These calculated values have been blurred a little, so none is exact

approximate HSE06 predicts that N occupying one O site with a single F atom replacing O as its nearest neighbour in hexagonal La2O3 (remark: the host may rearrange around F_O–N_O(+6); F_O–N_O(+6) may not be converged; the host may rearrange around F_O–N_O(+5); F_O–N_O(+5) may not be converged) has a thermodynamic +6/+5 level above the valence band of 1.27 eV. approximate HSE06 gives the first-neighbour pair formed by one C atom in place of a host O atom and C occupying one O site in HfZrO4 in Pc (an ordered alloy) (remark: the host may rearrange around C_O–C_O(+8); C_O–C_O(+8) may not be converged; the host may rearrange around C_O–C_O(+6); C_O–C_O(+6) may not be converged; a level of C_O–C_O may be missing) a ε(+8/+6) referenced to the valence band edge of 0.9 eV. approximate HSE06 gives the 1NN complex of an empty O lattice site with N substituting for O in monoclinic HfO2 in P21/c a +3/+1 level, VBM-referenced of 1.12 eV. approximate HSE06 gives Fe occupying one Ga site immediately neighbouring substitutional Mg on the Ga site in β-Ga2O3 a +1/0 level relative to the VBM of 0.89 eV. approximate HSE06 gives a vacancy left by a missing B atom with Be occupying one B site as its nearest neighbour in cubic BN (remark: Be_B–v_B can rearrange into a lower defect) a -1/-2 level relative to the VBM of 2.73 eV. approximate HSE06 gives an extra, interstitial Li atom beside N in place of one O atom in α-quartz SiO2 (remark: the host may rearrange around N_O–Li_i(-2); some electrons of N_O–Li_i(-2) may be the host's own) a 0/-2 ionization level above the VBM of 7.82 eV. approximate HSE06 predicts that N on O's site next to Si on In's site in bixbyite In2O3 (remark: the host may rearrange around N_O–Si_In(+2)) has a +2/0 level, VBM-referenced of 2 eV. approximate HSE06 gives the 1NN complex of the Se-on-Si substitution with substitutional In on the Si site in silicon (remark: at or just beyond a band edge in HSE06) a 0/-1 ionization level above the VBM of 2.08 eV. approximate HSE06 predicts that substitutional N on the O site immediately neighbouring the Sc monovacancy in bixbyite Sc2O3 has a 0/-3 charge-state transition energy above the VBM of 3.46 eV. approximate HSE06 predicts that nitrogen on the oxygen site next to a hydrogen atom at an interstitial site in monoclinic ZrO2 has a ε(0/-2) above the valence band maximum of 4.49 eV. approximate HSE06 predicts that the P_Si substitutional defect next to substitutional P on the Ge site in zinc-blende SiGe (an ordered alloy) (remark: P_Ge–P_Si can rearrange into a lower defect) has a ε(+1/0) referenced to the valence band edge of 0.62 eV. approximate HSE06 predicts that the nearest-neighbour configuration of the V_O defect and the N_O substitutional defect in theta-Al2O3 in C2/m has a position of the +1/-1 level above the VBM of 3.61 eV.